Machine-learning estimates (not calculations).

Calculations on Nb4Ta4Ti (space group I4/mmm) with ML-r²SCAN+rVV10 yield a predicted band gap of 0.0 eV.

With ML-HSE06 with spin–orbit coupling, we obtain for the junction between In0.9375Al0.0625As0.9375Sb0.0625 and Al0.125Ga0.875Sb, strained to In0.625Al0.375As (001) (remark: this method failed a lab check) a hole barrier from the first layer into the second of -0.6 eV.